Estimated by a model fitted to DFT

Os(0001) on TiAl-ended Ti3AlC(001) (antiperovskite structure) by ML-estimated r2SCAN+rVV10 (remark: this method has passed no lab check, and failed one on pairs that react) => work of separation 4.48 J/m²
ZrTe(101̄1) [P6̄m2]/Nb₃Sn(110) [Pm3̄n] junction by ML-estimated r2SCAN+rVV10 => work of separation 3.11 J/m²
Ir(111) bonded to Ta-ended Ta₂B(001) by ML-estimated r2SCAN+rVV10 (remark: this method has passed no lab check, and failed one on pairs that react) => work of separation 6.14 J/m²
Dy(101̄1) [P6₃/mmc]/Bi₂Ru₂O₇(111) [Fd3̄m] junction by ML-estimated r2SCAN+rVV10 => work of separation 5.24 J/m²
Co(0001) bonded to YSi(111) by ML-estimated r2SCAN+rVV10 (remark: this method has passed no lab check, and failed one on pairs that react) => work of separation 3.08 J/m²
I4/m Hf5Te4(100) on I-42d CuGaS2(110) by ML-estimated r2SCAN+rVV10 (remark: this method failed a lab check: work of separation) => work of separation 1.06 J/m²
LiGa(111) [Fd3̄m]/CuPN₂(110) [I4̄2d] junction by ML-estimated r2SCAN+rVV10 (remark: this method failed a lab check: work of separation) => work of separation 1.95 J/m²
Ru(0001) on V2C(111) (ζ-Fe2N structure) by ML-estimated r2SCAN+rVV10 (remark: this method has passed no lab check, and failed one on pairs that react) => work of separation 4.45 J/m²
NbAs(103) [I4₁md]/CoGa(111) [Pm3̄m] junction by ML-estimated r2SCAN+rVV10 => work of separation 3.03 J/m²
CrB(010) [Cmcm]/TbZn(110) [Pm3̄m] junction by ML-estimated r2SCAN+rVV10 => work of separation 3.86 J/m²
P42/nmc Nb4O5(201) on R-3m PtTe(0001) by ML-estimated r2SCAN+rVV10 => work of separation 1.14 J/m²